Output of a DFT surrogate for known or invented materials (not simulated directly)

crystal & method & remark & CBO (Ho0.7Hf0.3O1.65 relative to 4H-SiC) [eV] \\
\hline
4H-SiC/amorphous Ho0.7Hf0.3O1.65 interface & ML-r²SCAN with hybrid band edges & a learned potential made the glass; this method failed a lab check; 4f levels left out & 0.20 \\